(103) AcLaSn surface in I4/mmm, #139 by ML-DFT (r2SCAN) → work function 2.99 eV
cubic BaTe (100) grown on rhombohedral Y6WO12 (01-12) by ML-r2SCAN+rVV10 (remark: this method failed a lab check) → work of separation 0.90 J/m²
CuNiCoSnS4 in I-4, #82 by ML-r2SCAN+rVV10 → estimated band gap 0.21 eV
La2BaS in R-3m, (0001) surface by ML-DFT (r2SCAN) → surface energy 0.51 J/m²
film of cubic Y2O3 (110) on orthorhombic ScAlN2 (100) [wurtzite (11-20)] by ML-r2SCAN+rVV10 with HSE06 band edges → valence offset (film less substrate) -1.91 eV
Zn0.375Cd0.625S0.6875Te0.3125/In0.125Al0.875As on InP(001) by ML-HSE06 + spin-orbit coupling (remark: this method failed a lab check) → hole barrier from the first layer into the second -0.27 eV
SrY2PdO5 in P4/mbm by ML-evGW0 → estimated band gap 4.73 eV
a-Sn11.1Nb8.9Te8.3Ti3.5O68.2 by ML-DFT (r2SCAN) (remark: a learned potential made the glass) → static dielectric constant 19.0